Estimates, from a fitted model

# ML-estimated Debye temperature [K]; ML-estimated Young's modulus [GPa]; ML-estimated volume modulus [GPa]
Fe10 Ge7 Mn3: 384, 163, 130
Si3 Sr1: 414, 97, 60
Cs1 H1 O10 P3 V1: 366, 66, 38
Ta1.7Mn1.3: 332, 265, 210
ZrRu2Al: 414, 261, 210
Al8Ge2Mo4W5: 379, 257, 200
Sb1 Sn2: 194, 64, 48
Li0.88Nb3O0.3N3.7: 503, 339, 250
Ta0.9Pt0.1: 266, 236, 230
BaFe2As1.4P0.6: 325, 112, 72
CsRu2As2: 217, 68, 45
Cr1 O6 Zn3: 374, 80, 90
Ge1 Ni2 Yb1: 260, 113, 130
Al9 Eu2 Li3 Re3 Si5: 380, 149, 90
AgS2: 238, 45.4, 59
Ca2LuPt2: 199, 74, 78
EuAs3Pt: 231, 94, 80
Ba0.29Sr0.71MnO3: 461, 168, 120
YGa2Bi2Se2C4: 221, 70, 49
Co1 V3: 535, 264, 200
As1 Cd1 V1: 257, 103, 80
Sr2NiSe0.9W0.1O6: 398, 130, 130
Zr2Ni0.51Fe0.49: 234, 78, 100
Ga6 Pd2 Sc3: 325, 140, 100